ML estimates (not simulated directly).

ML-r2SCAN meta-GGA run on CsScSeS in No. 160 finished: compression modulus = 48 GPa
ML-r2SCAN meta-GGA run on NdS in No. 113 (remark: 4f levels left out) finished: predicted VBM–CBM gap = 0.0 eV
ML-r2SCAN+rVV10 run on GaTe monolayer/Sb(01-12) interface finished: unrelaxed interfacial cleavage energy = 0.3 J/m2
ML-r2SCAN+rVV10 run on Mg2NiZn2 in No. 15, (10-1) facet finished: WF = 3.8 eV
ML-r2SCAN meta-GGA run on ReAs2 in C2/c finished: predicted VBM–CBM gap = 0.0 eV
an ML model of a dielectric-dependent hybrid + spin-orbit coupling run on KSb0.25Nb0.75O3–KTaO3 heterointerface, strained to NaTaO3 (001) (remark: this method failed a lab check) finished: conduction band lineup (second layer measured from the first layer) = 0.6 eV
an ML model of a dielectric-dependent hybrid + spin-orbit coupling run on β-Al1.25In0.5Ga0.25O3–β-Al1.5In0.25Ga0.25O3 heterointerface, strained to β-Al0.75Ga1.25O3 (010) (remark: this method failed a lab check) finished: conduction band lineup (second layer measured from the first layer) = 0.7 eV
ML-HSE06 hybrid DFT run on BaGaF5 in No. 2 finished: ε_inf = 2.3
ML-r2SCAN meta-GGA run on Ti2Se5 in P21/m finished: static dielectric constant κ = 27
ML-r2SCAN+rVV10 run on Nb3Rh7 in Pnma finished: rigidity modulus = 118 GPa
ML-r2SCAN+rVV10 with HSE06 band edges run on HfS2 monolayer/Hf(0001) interface (remark: this method failed a lab check) finished: n-type Schottky barrier = 0.4 eV
ML-r2SCAN meta-GGA run on Mn2CoIr in Pmm2 finished: predicted VBM–CBM gap = 0.0 eV
ML-r2SCAN meta-GGA run on La6Mg3Pt in P21/m, (101) surface finished: surface energy = 0.8 J/m2
ML-r2SCAN meta-GGA run on Sc3RhO6 in R-3, (2-1-13) surface finished: ionization potential (IP) = 4.7 eV
ML-r2SCAN+rVV10 run on RbF(100) [Fm-3m]/SrS(100) [Fm-3m] stack (remark: this method failed a lab check) finished: ideal work of separation = 0.4 J/m2
ML-r2SCAN meta-GGA run on IrV4Rh5 in No. 123 finished: plasma frequency = 5.3 eV
ML-r2SCAN meta-GGA run on MgHfO3 in No. 62, V_O[0], O-rich growth conditions finished: E_f = 7.0 eV
ML-r2SCAN meta-GGA run on SrHf8C2N8 in No. 63, (061) facet finished: surface energy = 1.4 J/m2
ML-r2SCAN meta-GGA run on amorphous Si32Hf27Ti23Zr18 oxide (remark: a learned potential made the glass) finished: ε(0) = 14
ML-r2SCAN+D3 run on amorphous As29Si19Te45Se7 (remark: a learned potential made the glass) finished: E_form = 0.0 eV per atom
ML-r2SCAN+rVV10 run on YGe3(010) [Cmcm]/PtSi(101) [Pnma] stack (remark: this method failed a lab check) finished: ideal work of separation = 2.7 J/m2
ML-r2SCAN meta-GGA run on Ti3Tl on a-HfO2, with 4.5 O/nm² at the interface (remark: a learned potential made the glass) finished: work of separation with slabs frozen at the interface geometry = 3.3 J/m2
ML-HSE06 hybrid DFT run on Mg15CdGa8P8N32 in No. 1, (10-1) facet, from the bulk band edges finished: ionization potential (IP) = 5.2 eV
ML-r2SCAN+rVV10 run on NdAgSe2 in No. 166, (0001) facet (remark: 4f levels left out) finished: ionization potential (IP) = 5.3 eV
ML-r2SCAN meta-GGA run on AgV2Te4 in Fd-3m finished: plasma frequency = 1.8 eV
ML-r2SCAN+rVV10 with HSE06 band edges run on Na2HgO2(110) [I4/mmm] on a SiGe(110) [F-43m] substrate finished: valence band lineup (film measured from the substrate) = -2.5 eV
ML-r2SCAN meta-GGA run on Ni6ScB2 in No. 71 finished: rigidity modulus = 84 GPa
ML-r2SCAN meta-GGA run on TaZn in P4/mmm, Ta and Zn on each other's sites, charge: 0 finished: formation energy of a close antisite pair = 1.6 eV
ML-r2SCAN+U run on CrTiF7 in No. 20, V_F[0], F-rich growth conditions finished: E_f = 4.2 eV
ML-r2SCAN+rVV10 run on YSi(010) [Cmcm]/MoTe2(0001) [P63/mmc] stack (remark: this method failed a lab check) finished: ideal work of separation = 0.9 J/m2
ML-r2SCAN with hybrid band edges run on a-Zr0.6Ge0.4O2/GaN (remark: a learned potential made the glass; this method failed a lab check) finished: ΔEc (insulator relative to the semiconductor) = 1.6 eV
ML-HSEsol run on KSrVS4 in No. 62 finished: predicted VBM–CBM gap = 2.4 eV